| compound | symmetry | functional | r²SCAN bandgap excluding SOC [eV] |
|---|---|---|---|
| CrCoF6 | C2/m | ML-r2SCAN | 0.96 |
| ordered Na3Sr2Br0.5Cl0.5O6 | P-1 | ML-r2SCAN | 2.19 |
| Ba3MgP2O9 | P-3m1 | ML-r2SCAN | 4.70 |
| Ca4Mg4SnTeSe3S3 | P-1 | ML-r2SCAN | 1.25 |
| Rb2In2Au2I9 | C2/m | ML-r2SCAN | 0.63 |
| Ga2Sb2Pb4S5O5 | P-1 | ML-r2SCAN | 1.81 |
| ordered Sr0.5Ca0.5Ti2NiO6 | R3 | ML-r2SCAN | 2.56 |
| NaClF6 | C2/m | ML-r2SCAN | 3.48 |